# Values estimated by a neural network for possibly hypothetical materials

compound; symmetry; method; abs(P(EF)) [%]
La2Ni16In; R3m; ML-DFT-r2SCAN; 65.8
ZrNb3V3SiSe11; Cmmm; ML-r²SCAN+rVV10; 1.5
Cu2HgGa; C2/m; ML-DFT-r2SCAN; 3.9
Nb2Ir7Br7O24F3; P4/mmm; ML-r²SCAN+rVV10; 10.1
AuCe2Bi; R-3c; ML-DFT-r2SCAN; 24.6
Mg10Al3V2Sn; P4/mmm; ML-DFT-r2SCAN; 0.6
Ni8Mg; Immm; ML-DFT-r2SCAN; 70.6
Fe2MgBe2Al; P4/mmm; ML-DFT-r2SCAN; 0.3